Estimated by a model fitted to DFT

ML-predicted r2SCAN+rVV10 run on PdHg(101) on a TaS2(0001) substrate finished: work of separation W_sep = 0.92 J/m^2